Approximate values: calculated results with some random noise added.

Approximate r2SCAN (VASP, relaxed, k points: 4) predicts the electron Schottky barrier shift ΔφBn for sample 18 of the Si0.5Ge0.5/amorphous Ti0.50(Si,Ge)0.50 junction with Si replaced by B at site 1 of plane 1 (neighbour shell of 1 Ti, 1 Ge and 3 Si) to be about 0.2 eV.
For reference, the approximate HSE06+SOC conduction band discontinuity ΔEc (positive if higher in the second layer) for AlxGa1−xN (x = 0.4375)/In0.3125Al0.25Ga0.4375N on a (10−10) GaN substrate is -0.62 eV.
For reference, the approximate r2SCAN meta-GGA lowest total energy found for defects 4.54 Å apart minus that of the nearest pair in the +1 charge state for the Al(Ga)–O(N) pair in wurtzite gallium(III) nitride (P63mc) is 0.06 eV.
According to approximate HSE06 hybrid DFT, the binding energy of the complex for neutral pair from neutral constituents (positive if bound) for the Mg(Si)–Zr(Si) pair in alpha-quartz silicon dioxide (P3221) (remark: Mg_Si–Zr_Si(0) has rearranged away from the named sites; the host may rearrange around Mg_Si–Zr_Si(0); the host may rearrange around Mg_Si(0)) equals 1.7 eV.
Approximate HSE06 hybrid DFT predicts the double donor level (+1/+2) below Ec for C on Si's site next to Mg on Si's site in α-quartz SiO2 (P3221) (remark: C_Si–Mg_Si(+2) can rearrange into a lower defect; the host may rearrange around C_Si–Mg_Si(+2); the host may rearrange around C_Si–Mg_Si(+1); C_Si–Mg_Si can rearrange into a lower defect) to be about 7.45 eV.
The approximate HSE06 hybrid DFT number for the binding energy of the complex for F(O)[+1] + Ti(Mg)[0] → (F(O)-Ti(Mg))[+1] (positive if bound) of F on O's site next to Ti on Mg's site in MgO (Fm-3m) is about 0.20 eV.
